Rough figures, taken from calculations and perturbed at random.

[approximate r2SCAN] The bulk-to-interface segregation energy ΔE_seg (GaAs bulk reference) for substitutional P on the As site at the In0.25Ga0.75As/GaAs(001) interface (1.56×10¹⁴/cm²) is about 0.00 eV.
This section concerns a Hf-for-Al substitution neighboring a vacant O site in alpha-aluminium oxide, whose (3+/2+) thermodynamic transition level below the conduction band edge in approximate HSE06 is 5.8 eV.
Approximate r2SCAN puts the bulk-to-interface segregation energy ΔE_seg (GaAs bulk reference) for Ge in place of Ga or In at the interface of In0.25Ga0.75As on GaAs(001) (0.78×10¹⁴ per cm²) at 0.0 eV.
Within the approximate HSE06 approximation, the metastable (-/2-) thermodynamic transition level below the conduction band edge for a C-for-O substitution neighboring a N-for-O substitution in hafnium zirconate (HfZrO4) (Pc, ordered alloy structure) (remark: a level of C_O–N_O may be missing) takes the value 1.14 eV.
Evaluating the energy required to form a vacancy for Ni migration by the vacancy mechanism in Ta (Im-3m, bcc, on Ta's site, paired with a vacancy of Ta) with approximate r2SCAN gives 3.3 eV.
For the bulk-to-interface segregation energy ΔE_seg (GaAs bulk reference) for In in place of Al or Ga at the interface of AlAs on GaAs(001) (0.78×10¹⁴ per cm²), the approximate r2SCAN value is 0.0 eV.
Checked the approximate r2SCAN strongest segregation energy for In dissolved in Ni at 550 K and got -1.33 eV.
Estimated E_seg per defect for a Σ5(310) grain boundary in Cu with S in hole 1 and O in hole 2 (approximate r2SCAN (VASP, on a learned potential's structure, coarse mesh)): -1.0 eV.
According to approximate r2SCAN+rVV10 with HSE06 band edges, the conduction band lineup (C measured from Cs2Se3) for Fd-3m C(100) on Cmc21 Cs2Se3(010) equals 2.4 eV.
The approximate PBE0 prediction for the (0/2-) thermodynamic transition level above the valence band edge of a Ca-for-La substitution neighboring a Mg-for-Al substitution in rhombohedral lanthanum aluminum oxide (R-3c) is about 1.41 eV.
Applied to C_i diffusion in titanium(IV) oxide (TiO2) (P4_2/mnm, rutile, q=+4), approximate r2SCAN gives the migration energy (Em) parallel to [0 0 1] as 0.76 eV.
As for O in Pd at 750 K, the GB segregation free energy with approximate r2SCAN comes out at -0.69 eV.
Result for substitutional Zn on the Ga site at the InAs/GaSb(001) interface (1.33×10¹⁴/cm²), approximate r2SCAN level, bulk-to-interface segregation energy ΔE_seg (GaSb bulk reference): about 0.00 eV.
Approximate r2SCAN+rVV10 with HSE06 band edges puts the conduction band lineup (PtSeS measured from PbFI) for the PtSeS/PbFI vdW heterojunction at about -0.32 eV.
What does approximate HSE06+SOC give for the change in n-type Schottky barrier height of Sb for Si in the film (site 1, with 2 Mo and 2 Si as neighbours) at a contact of amorphous Mo0.33Si0.67 on Si, sample 3? about -0.06 eV.
The approximate r2SCAN data give the bulk-to-interface segregation energy ΔE_seg (Si0.75Ge0.25 bulk reference) for the Si0.75Ge0.25/Si(001) heterojunction with Cu incorporated interstitially at the interface (1.69×10¹⁴/cm²) (remark: the alloy is an ordered stand-in) as about -0.08 eV.
In approximate r2SCAN, the partition energy in AlN relative to GaN associated with substitutional O on the N site at the AlN/GaN(0001) interface (2.85×10¹⁴/cm²) is 0.4 eV.
Q: What is the approximate HSE06 binding energy of the complex ((Zr_Si-Va_O)[0] from Zr_Si[0] + Va_O[0], energy cost of separating the pair) for Zr on Si's site next to a vacancy of O in α-quartz SiO2 (P3221)? A: about 0.0 eV.
